Estimates, from a fitted model

# ML-estimated band gap E_g [eV]; ML-estimated ΔH_f [eV/atom]; ML-estimated Young's modulus [gigapascals]; ML-estimated thermal conductivity [W/(m K)]; ML-estimated melting temperature [kelvins]
OsS1.5Se0.5 1.7 -0.49 300 13.8 1800
Ho4Ga0.92In0.08SbS9 2.2 -1.72 80 0.82 1500
Na4MgGe0.8Si1.2O6 4.9 -2.47 80 1.80 1300
Mn4Fe2I3 1.9 -0.28 46 2.63 1100
tetragonal Cs4.85Tl0.15P5Se12 (P-4) 2.1 -0.71 15 0.63 760
orthorhombic BaNd2Te4 (Pnma) 1.5 -1.79 51 1.00 1600
tetragonal ZnLiTeS4 (I-4) 2.3 -0.62 39 1.20 810
Pd4P2I3 1.6 -0.40 39 5.5 870
CdScClO2 4.3 -2.59 90 4.62 1700
P21/m PrYb3Te6 0.75 -1.53 57 0.73 1600
Ga0.9In0.1As0.059Sb0.941 0.61 -0.21 77 7.5 920
KZn2GaBr1.9O3Cl0.1 5.1 -1.83 40 2.10 1200
MgHg3.32Cd0.68S5 (magnesium mercury cadmium sulfide) 1.5 -0.58 44 0.79 1200
RbAl5S8 (rubidium aluminum sulfide) 3.8 -1.44 44 1.80 1400
Li4W0.87S0.13O5 4.1 -2.34 130 2.32 1300
Li4PbCl6 (lithium lead chloride) 4.6 -1.79 32 0.73 750
TlTaO3 2.6 -2.45 190 3.76 1700
SmEr3S6 (samarium erbium sulfide) 2.2 -2.34 90 1.51 1900
Ba4Ge3Se9Br2 2.0 -1.42 37 0.59 1200
Rh0.134Se2Br0.536 1.4 -0.15 22 0.92 540
CsLaS2O6 6.0 -2.30 47 1.51 1200
Sr0.99Ba0.01O4 1.9 -1.26 46 1.36 860
Tc3Sc2Ca6Cl2O14 1.9 -2.85 130 2.33 1900
Sb0.95As0.05F5 6.1 -2.29 28 1.96 370
Ta2.95V0.05N5 (tantalum vanadium nitride) 1.7 -1.10 330 7.7 2200
V2NdClO9 3.0 -2.16 61 1.72 1000
Sn0.8Ge0.2Se 0.9 -0.41 41 0.83 900
MgGe0.5Si0.5N2 4.7 -1.10 250 13.8 2000
SiAg2HgS4 2.2 -0.42 47 0.401 1100
tetragonal KCdAs (potassium cadmium arsenide) (P4/nmm) 0.46 -0.51 46 2.35 1100
CeMg2PdH7 (cerium magnesium palladium hydride) 1.4 -0.47 90 2.95 1100
cubic Cs0.7K0.3I (cesium potassium iodide) (Fm-3m) 5.8 -1.76 15 0.87 860